Estimates, from a fitted model

# ML-estimated C11 [GPa]; ML-estimated formation enthalpy per atom [eV/atom]; ML-estimated atomic volume [Å³]; ML-estimated bulk modulus K [GPa]; ML-estimated hardness [GPa]
PbWO3 271 -1.7 13.12 150 6.6
Sr3GePdC3S12 42.9 -0.9 23.0 30 2.0